Within ML-r²SCAN+rVV10 with HSE06 band edges, As on Si's site in Cu2HgSiTe3S (Cm) (remark: further charges may be stable) is found to have a charge-state transition level (+/0) referenced to the VBM of 0.5 eV.
Sb3Se2S2 (C2/m) was studied in ML-r²SCAN+rVV10, where its direction-averaged coefficient of linear thermal expansion (CLTE) at 300 K equals 19 ppm/°C.
Within ML-HSE06 with spin-orbit coupling where it matters, averaged at 300 K, over all directions, Al5As3S3 (Pmm2) is found to have a HSE06 mean hole effective mass mh* of 0.7 m0.
Within ML-DFT (r2SCAN), Sr-doped Ti at 450 K is found to have a grain-boundary segregation free energy ΔG_seg of -0.5 eV.
NaTa0.5Sb0.5O3/YGa0.75Lu0.25O3 on CaTiO3(001) was studied in an ML model of a dielectric-dependent hybrid with spin–orbit coupling (remark: this method failed a lab check), where its conduction band step from NaTa0.5Sb0.5O3 to YGa0.75Lu0.25O3 equals 1.5 eV.
A neutral tellurium vacancy defect in CoNa4Te8 (C2/m) (in the tellurium-rich limit) was studied in ML-DFT (r2SCAN), where its formation energy E_f equals 0.5 eV.
Within ML-r²SCAN+rVV10, the monolayer MoSSe (Se side down)/IrO2(110) interface is found to have an unrelaxed separation energy per unit area of 0.5 J/m2.
Within ML-r²SCAN+rVV10, bilayer GaPTe (remark: this method failed a lab check) is found to have an ideal work of separation of 0.28 J/m2.